Surrogate-model predictions

{"compound": "TiRe(111)/Ir3Si4(100) interface", "method": "surrogate r2SCAN+rVV10", "work per unit area to separate the interface into two free surfaces [J/m²]": 5.18}
{"compound": "Cu(110)/Nb2Se3(10-1) interface", "method": "surrogate r2SCAN+rVV10", "work per unit area to separate the interface into two free surfaces [J/m²]": 1.42}
{"compound": "Ru5Si3(110)/body-centered cubic W(110) interface", "method": "surrogate r2SCAN+rVV10", "work per unit area to separate the interface into two free surfaces [J/m²]": 5.13}
{"compound": "CoSi2(110)/Pd(111) interface", "method": "surrogate r2SCAN+rVV10", "work per unit area to separate the interface into two free surfaces [J/m²]": 4.4}
{"compound": "t-HfO2(100)/SiO2(110) (I-42d) interface", "method": "surrogate r2SCAN+rVV10", "work per unit area to separate the interface into two free surfaces [J/m²]": 2.67}
{"compound": "Ni(111)/NaTaO3(120) stack", "method": "surrogate r2SCAN+rVV10", "remark": "this method failed a lab check: a work of adhesion's change between two substrates", "reversible work per unit area to separate the interface into two free surfaces [J/m²]": 1.12}
{"compound": "LaRu2(111)/Y2MoO6(110) interface", "method": "surrogate r2SCAN+rVV10", "remark": "this method failed a lab check: work of separation", "work per unit area to separate the interface into two free surfaces [J/m²]": 1.88}
{"compound": "Ti2Se(100)/PdCoO2(01-12) interface", "method": "surrogate r2SCAN+rVV10", "work per unit area to separate the interface into two free surfaces [J/m²]": 3.03}